Task: estimate the ML-r2SCAN with HSE06 band edges result for the Si (110)–Nb3Rh interface (remark: this method failed a lab check).
Answer: p-type Schottky barrier height 0.7 eV

Q: What does ML-r2SCAN with HSE06 band edges give for the AlGaN2 (0001)–Hf3Si2 interface (remark: this method failed a lab check)?
A: The p-type Schottky barrier height is 3.2 eV.

Task: estimate the ML-r2SCAN with HSE06 band edges result for Ti3Cu4 on GaN(000-1) (remark: this method failed a lab check).
Answer: p-type Schottky barrier height 2.7 eV

Task: estimate the ML-r2SCAN with HSE06 band edges result for the Si (111)–TaB2 interface, with Sb segregated at the interface (remark: this method failed a lab check).
Answer: p-type Schottky barrier height 0.8 eV

Q: What does ML-r2SCAN with HSE06 band edges give for the ZnTe (001)–ScNi2Ga interface (remark: this method failed a lab check)?
A: The p-type Schottky barrier height is 1.1 eV.

Task: estimate the ML-r2SCAN with HSE06 band edges result for the 3C-SiC (001)–MgY interface (remark: this method failed a lab check).
Answer: p-type Schottky barrier height 1.8 eV

Task: estimate the ML-r2SCAN with HSE06 band edges result for the diamond (111)–AuSn interface (remark: this method failed a lab check).
Answer: p-type Schottky barrier height 1.1 eV

Q: What does ML-r2SCAN with HSE06 band edges give for TaCr2 on Si(111), with segregated Pt (remark: this method failed a lab check)?
A: The p-type Schottky barrier height is 0.5 eV.

Q: What does ML-r2SCAN with HSE06 band edges give for ScSb on AlN(0001) (remark: this method failed a lab check)?
A: The p-type Schottky barrier height is 3.2 eV.

Task: estimate the ML-r2SCAN with HSE06 band edges result for the β-Ga2O3 (010)–CoSi2 interface (remark: this method failed a lab check).
Answer: p-type Schottky barrier height 3.9 eV

Task: estimate the ML-r2SCAN with HSE06 band edges result for the CdSe (000-1)–Hf2Si interface (remark: this method failed a lab check).
Answer: p-type Schottky barrier height 1.4 eV

Q: What does ML-r2SCAN with HSE06 band edges give for YSi on H-terminated diamond(111) (remark: this method failed a lab check)?
A: The p-type Schottky barrier height is 1.4 eV.

Q: What does ML-r2SCAN with HSE06 band edges give for the GaAs (001)–Ti2Pd3 interface (remark: this method failed a lab check)?
A: The p-type Schottky barrier height is 0.6 eV.

Q: What does ML-r2SCAN with HSE06 band edges give for the 4H-SiC (0001)–CaAl2 interface (remark: this method failed a lab check)?
A: The p-type Schottky barrier height is 1.9 eV.

Task: estimate the ML-r2SCAN with HSE06 band edges result for the BP (001)–ZrB12 interface (remark: this method failed a lab check).
Answer: p-type Schottky barrier height 0.9 eV

Task: estimate the ML-r2SCAN with HSE06 band edges result for the H-terminated diamond (111)–VAu2 interface (remark: this method failed a lab check).
Answer: p-type Schottky barrier height 0.5 eV